Estimates for ideal, clean interfaces

When R-3m Y2C(0001) on Pm-3m NdCd(110) is calculated with ML-r2SCAN+rVV10, the W$_{sep}$ is 1.9 J m-2.